Learned estimates of DFT results (not first-principles results):

| Crystal | Symmetry | Theory | Static dielectric constant κ |
|---|---|---|---|
| Ni₂UO₂(BO₃) | Cmcm | ML-r2SCAN+U and HSE06 | 12.1 |
| Ba₃IrO₆ | R3̄ | ML-r2SCAN and HSE06 | 15.1 |